Predictions of a model fitted to DFT for possibly hypothetical materials.

When Ir2MgNb2Zn3 (I-42d) is calculated with ML-r²SCAN shifted to the HSE06 gap, the zero-frequency electronic birefringence Δn(0) is 0.046.

When MgO6Sc2 (P-31m) is calculated with ML-r²SCAN shifted to the HSE06 gap, the zero-frequency electronic birefringence Δn(0) is 0.29.

We ran ML-r²SCAN+rVV10 shifted to the HSE06 gap on Bi3PSe3 (P2_1/m) and found that its zero-frequency electronic birefringence Δn(0) is 1.06.

When CdO6Sb2 (P-31m) is calculated with ML-r²SCAN shifted to the HSE06 gap, the zero-frequency electronic birefringence Δn(0) is 0.059.

We ran ML-r²SCAN+rVV10 shifted to the HSE06 gap on Ac2Cl2Sn (P-3m1) and found that its zero-frequency electronic birefringence Δn(0) is 0.51.

When KBr2HfF8 (C2/m) is calculated with ML-r²SCAN shifted to the HSE06 gap, the zero-frequency electronic birefringence Δn(0) is 0.78.

When strontium carbodiimide (P3_121) is calculated with ML-r²SCAN shifted to the HSE06 gap, the zero-frequency electronic birefringence Δn(0) is 0.30.

We ran ML-r²SCAN+U shifted to the HSE06 gap on Lu2MnO4 (P4_122) and found that its zero-frequency electronic birefringence Δn(0) is 0.0056.